# A fitted model's guesses for materials that may not exist (not first-principles results)

crystal & functional & remark & predicted E_gap (incl. tail states) [eV] \\
\hline
a-Si0.37Al0.34Y0.29O1.685 & ML-DFT-HSE06 & a learned potential made the glass & 5.64 \\
a-Si0.58Y0.42O1.79 & ML-DFT-r2SCAN & a learned potential made the glass & 4.68 \\